These notes report only estimates from a machine-learned model of what the named methods would give, not calculations or measurements. Some random noise has been added.

Applied to Ba on Si's site next to vanadium on Si's site in zinc-blende SiGe (F-43m, an ordered alloy), ML-HSE06 gives the pairing energy for neutral defects (energy released on pairing) as 1.52 eV.
We consider the Zr_i defect bound to the Zn2V cluster in diamond cubic Si (Fd-3m), for which the ML-HSE06 trap binding energy (last interstitial only, all species neutral, positive if trapped) is about 2.80 eV.
Going by ML-HSE06, the complex binding energy for neutral defects (isolated defects minus complex) for Nb on Zn's site next to interstitial Hf in ZnTe (F-43m) should be 1.3 eV.
The entry for sulfur substituting for Si placed at the TaPt2 (relaxed from COD 1523693)-on-silicon(100) interface (remark: an idealized interface) records the ML-r2SCAN segregation energy per atom (most stable interface position minus a position inside the semiconductor) as -2.6 eV.
The table lists the ML-r2SCAN dopant segregation energy (positive if the dopant prefers the semiconductor interior to every interface site) for an interface between trimolybdenum phosphide (relaxed from COD 4333614) and silicon(111) containing sulfur on a host lattice site (remark: an idealized interface) as about -2.2 eV.
With the ML-r2SCAN functional, the minimum segregation energy (interface minus semiconductor interior, at the most favourable site) for carbon on the Si sublattice at the boundary between silicon(100) and a film of niobium-germanium (remark: an idealized interface) works out to -1.0 eV.
Property: binding energy (positive if they attract) (between neutral defects); system: a defect pair of a Ru interstitial and La incorporated on the Ga sublattice (Ru_i–La_Ga) in zinc-blende GaP (F-43m); ML-HSE06 value: 1.5 eV.
